Estimated by a model fitted to DFT

crystal	space group	system	functional	remark	result
AlN	-	pair made of a P-for-Al substitution and a N monovacancy ($\mathrm{P_{Al}}$–$\mathrm{V_{N}}$)	ML-predicted hybrid DFT (HSE06)	shallow levels aren't counted	transition level above valence band (+2/+1) 2.64 eV
monoclinic HfO$_2$	P2$_1$/c, #14	pair made of a Ca-for-Hf substitution and Ni in an interstitial position ($\mathrm{Ca_{Hf}}$–$\mathrm{Ni_{i}}$)	ML-hybrid DFT (HSE06)	shallow levels aren't counted	transition level above valence band (+2/+1) 0.26 eV
m-ZrO$_2$	-	pair made of a Ca-for-Zr substitution and a Zr monovacancy ($\mathrm{Ca_{Zr}}$–$\mathrm{V_{Zr}}$)	ML-predicted hybrid DFT (HSE06)	shallow levels aren't counted	transition level above valence band (0/-2) 1.53 eV
beta-Ga2O3	C2/m	Re on Ga's site next to S on O's site	ML-predicted hybrid DFT (HSE06)	shallow levels aren't counted	transition level above valence band (+7/+5) 0.59 eV
monoclinic ordered Hf$_{0.5}$Zr$_{0.5}$O$_2$	Pc, #7	pair made of a Li-for-Hf substitution and an Y-for-Zr substitution ($\mathrm{Li_{Hf}}$–$\mathrm{Y_{Zr}}$), atomically ordered alloy	ML-estimated hybrid DFT (HSE06)	shallow levels aren't counted	transition level above valence band (+1/0) 0.59 eV
hexagonal La$_2$O$_3$	-	pair made of a Fe-for-La substitution and Mn in an interstitial position ($\mathrm{Fe_{La}}$–$\mathrm{Mn_{i}}$)	ML-estimated hybrid DFT (HSE06)	shallow levels aren't counted	transition level above valence band (+5/+4) 0.68 eV
Cu2O	Pn-3m	Na on Cu's site next to interstitial F	ML-predicted hybrid DFT (HSE06)	shallow levels aren't counted	transition level above valence band (+1/0) 0.12 eV
Si	-	pair made of Cu in an interstitial position and Ni in an interstitial position ($\mathrm{Cu_{i}}$–$\mathrm{Ni_{i}}$)	ML-predicted hybrid DFT (HSE06)	shallow levels aren't counted	transition level above valence band (+1/0) 0.97 eV
rhombohedral LaAlO3	R-3c	F on O's site next to Ta on La's site	estimated hybrid DFT (HSE06)	shallow levels aren't counted	transition level above valence band (+3/+2) 3.88 eV
wurtzite beryllium oxide	P63mc, No. 186	Ag at the Be position paired with Cd at the Be position	ML-predicted hybrid DFT (HSE06)	shallow levels aren't counted	transition level above valence band (-1/-3) 8.8 eV
ZrSiO4	I41/amd	Al on Zr's site next to Te on O's site	surrogate hybrid DFT (HSE06)	shallow levels aren't counted	transition level above valence band (+2/+1) 1.2 eV
4H-SiC	P6$_3$mc, #186	pair made of an Ag-for-C substitution and an As-for-Si substitution ($\mathrm{Ag_{C}}$–$\mathrm{As_{Si}}$)	ML-hybrid DFT (HSE06)	shallow levels aren't counted	transition level above valence band (+1/0) 0.92 eV
cubic C	Fd$\bar{3}$m, #227	pair made of Mg on a lattice site and K in an interstitial position ($\mathrm{Mg_{C}}$–$\mathrm{K_{i}}$)	estimated hybrid DFT (HSE06)	shallow levels aren't counted	transition level above valence band (0/-1) 2.42 eV
GaN	-	pair made of a Cd-for-Ga substitution and K in an interstitial position ($\mathrm{Cd_{Ga}}$–$\mathrm{K_{i}}$)	ML-estimated hybrid DFT (HSE06)	shallow levels aren't counted	transition level above valence band (+1/0) 0.05 eV
GaAs	-	pair made of a C-for-As substitution and a P-for-Ga substitution ($\mathrm{C_{As}}$–$\mathrm{P_{Ga}}$)	surrogate hybrid DFT (HSE06)	shallow levels aren't counted	transition level above valence band (+1/0) 1.1 eV
alpha-quartz SiO2	P3221	I on O's site next to interstitial Li	surrogate hybrid DFT (HSE06)	shallow levels aren't counted	transition level above valence band (+2/+1) 4.66 eV
cubic Y2O3	Ia-3	K on Y's site next to La on Y's site	surrogate hybrid DFT (HSE06)	shallow levels aren't counted	transition level above valence band (+1/0) 0.51 eV
bixbyite In2O3	Ia-3	Ga on In's site next to Re on In's site	ML-hybrid DFT (HSE06)	shallow levels aren't counted	transition level above valence band (+2/+1) 2.32 eV
MgO	-	pair made of a Cl-for-O substitution and a F-for-O substitution ($\mathrm{Cl_{O}}$–$\mathrm{F_{O}}$)	estimated hybrid DFT (HSE06)	shallow levels aren't counted	transition level above valence band (+2/0) 6.15 eV
monoclinic InGaZnO$_4$	P2/m, #10	pair made of a La-for-Ga substitution and a Na-for-In substitution ($\mathrm{La_{Ga}}$–$\mathrm{Na_{In}}$), atomically ordered alloy	estimated hybrid DFT (HSE06)	shallow levels aren't counted	transition level above valence band (0/-1) 0.8 eV
tetragonal HfSiO$_4$	I4$_1$/amd, #141	pair made of a Mg-for-Si substitution and a Hf monovacancy ($\mathrm{Mg_{Si}}$–$\mathrm{V_{Hf}}$)	ML-hybrid DFT (HSE06)	shallow levels aren't counted	transition level above valence band (0/-2) 1.96 eV
Ge	-	Bi-vacancy complex ($\mathrm{Bi_{Ge}}$–$\mathrm{V_{Ge}}$)	ML-estimated hybrid DFT (HSE06)	shallow levels aren't counted	transition level above valence band (0/-1) 0.18 eV
α-Al$_2$O$_3$	R$\bar{3}$c, #167	pair made of a Li-for-Al substitution and an O monovacancy ($\mathrm{Li_{Al}}$–$\mathrm{V_{O}}$)	ML-estimated hybrid DFT (HSE06)	shallow levels aren't counted	transition level above valence band (+2/+1) 0.57 eV
CdTe	-	pair made of a Cl-for-Te substitution and a Mo-for-Cd substitution ($\mathrm{Cl_{Te}}$–$\mathrm{Mo_{Cd}}$)	surrogate hybrid DFT (HSE06)	shallow levels aren't counted	transition level above valence band (+1/0) 1.47 eV
β-Si$_3$N$_4$	P6$_3$/m, #176	pair made of a Be-for-Si substitution and a C-for-N substitution ($\mathrm{Be_{Si}}$–$\mathrm{C_{N}}$)	surrogate hybrid DFT (HSE06)	shallow levels aren't counted	transition level above valence band (-2/-3) 3.99 eV